Surrogate-model predictions

Calculations on the Zn₃P₂ (001)/BaZrO₃ (100) interface with ML-estimated r²SCAN+rVV10 yield a work of separation of 1 J/m². With ML-estimated r²SCAN+rVV10, we obtain for the HgCdTe₂ (100) [zincblende (110)]/AgScO₂ (011̄2) interface a work of separation of 0.6 J/m². With ML-estimated r²SCAN+rVV10, we obtain for the MoN (101̄0)/Pb (100) interface a work of separation of 1.2 J/m². With ML-estimated r²SCAN+rVV10, we obtain for the ThNiSn (110)/Rb₂S₅ (001) interface a work of separation of 2.2 J/m². Calculations on the HoAuSn (110)/SnO₂ (110) interface with ML-estimated r²SCAN+rVV10 yield a work of separation of 2.3 J/m². Calculations on C2/c Cu6Sn5(100) on R-3c IrF3(10-14) with ML-estimated r²SCAN+rVV10 (remark: this method failed a lab check: work of separation) yield a work of separation of 2.8 J/m². With ML-estimated r²SCAN+rVV10, we obtain for the Ba₃As₂O₈ (0001)/MgAl₂O₄ (111) interface a work of separation of 2.3 J/m². With ML-estimated r²SCAN+rVV10, we obtain for Pnma YScO3(110) on R-3m Sr3P2O8(0001) a work of separation of 1.5 J/m². With ML-estimated r²SCAN+rVV10, we obtain for the PdSb₂ (110)/Pt₆Si₅ (001) interface a work of separation of 2.4 J/m². With ML-estimated r²SCAN+rVV10, we obtain for Fm-3m Co2FeAl(100) on I41/a BaWO4(001) (remark: this method failed a lab check: work of separation) a work of separation of 1.1 J/m². Calculations on the Co₂MnSi (110)/Pt₂Si (112) interface with ML-estimated r²SCAN+rVV10 yield a work of separation of 4 J/m². Calculations on the Ti (0001)/NiF₂ (101) interface with ML-estimated r²SCAN+rVV10 (remark: this method failed a lab check: work of separation) yield a work of separation of 1.9 J/m². With ML-estimated r²SCAN+rVV10, we obtain for the BaAg₅ (0001)/Ir (111) interface a work of separation of 3 J/m². Calculations on Cd(0001) on NbB(010) (CrB structure) with ML-estimated r²SCAN+rVV10 (remark: this method has passed no lab check, and failed one on pairs that react) yield a work of separation of 2.6 J/m². With ML-estimated r²SCAN+rVV10, we obtain for P4132 Nb3Al2C(100) on P63/mmc Cr2AlC(0001) a work of separation of 4.4 J/m². With ML-estimated r²SCAN+rVV10, we obtain for the RuB₂ (001)/Au (111) interface a work of separation of 2.7 J/m². With ML-estimated r²SCAN+rVV10, we obtain for the LaSn₃ (100)/MnPt (101) interface a work of separation of 2.3 J/m². With ML-estimated r²SCAN+rVV10, we obtain for the Ni (110)/monoclinic MoO₂ (010) interface a work of separation of 1.8 J/m². With ML-estimated r²SCAN+rVV10, we obtain for Ni (001) on B-terminated Mo₂B (001) (remark: this method has passed no lab check, and failed one on pairs that react) a work of separation of 4.5 J/m². Calculations on NiAl (110) on O-terminated PdCoO₂ (0001) with ML-estimated r²SCAN+rVV10 (remark: this method has passed no lab check, and failed one on pairs that react) yield a work of separation of 3.7 J/m². With ML-estimated r²SCAN+rVV10, we obtain for the CuAl₂ (110)/ZnO₂H₂ (010) interface (remark: this method failed a lab check: work of separation) a work of separation of 1.7 J/m². With ML-estimated r²SCAN+rVV10, we obtain for P21/m ZrTe3(10-1) on Pm-3m TiIr3(110) a work of separation of 3 J/m². Calculations on Fm-3m Pd(100) on Fm-3m NiSi2(111) with ML-estimated r²SCAN+rVV10 yield a work of separation of 4.1 J/m². Calculations on the WC (112̄0)/VB (010) interface with ML-estimated r²SCAN+rVV10 yield a work of separation of 5.7 J/m².